Values estimated by a neural network (not simulated directly)

SmAlSnO6 in P42nm
functional: ML-r²SCAN+U
remark: 4f levels left out
estimated lowest direct bandgap: 1.9 eV